Machine-learning estimates for real and hypothetical materials (not calculations):

We ran ML-DFT-r2SCAN on Au₂LaAlSe₄ [I4̄, tetragonal] and found that its hole Frohlich coupling is 1.1.
When Ru₂HfMoC₄ [R3m, rhombohedral] is calculated with ML-DFT-r2SCAN, the sunlight absorbed by an opaque piece is 47 %.
When Fe₁₅CrC₈ [P3m1, trigonal] is calculated with ML-DFT-PBEsol, the largest atomic moment is 1.5 μB.
We ran ML-DFT-r2SCAN on CaMgGe₂S₆ [C2/c, monoclinic] and found that its elastic constant (C66) is 24 GPa.